Estimates, from a fitted model

# ML-estimated forbidden gap [eV]; ML-estimated formation enthalpy [eV/atom]; ML-estimated highest optical mode frequency [cm⁻¹]; ML-estimated volume per atom [Å³]; ML-estimated polycrystalline Young's modulus [GPa]
Mn₀.₉₅Cr₀.₀₅HO₂: 1.87 -1.68 2400 8.6 143
Ga₄MgP₄S: 2.28 -0.70 410 21 113
Cs₀.₁K₁.₉La₂Sb₂S₉: 2.23 -1.27 380 27 36.2
GaLi₅O₁₂P₂Sc₂: 6.35 -2.91 1100 10.4 147
LiGa(SnTe3)2: 0.85 -0.44 320 33 29.3
Ca2Fe2S3O2: 1.15 -1.79 580 17.3 85
Lu0.3Dy0.7VO4: 3.63 -3.16 900 13.3 139
BaCuGe2O6: 2.86 -2.05 910 14.4 86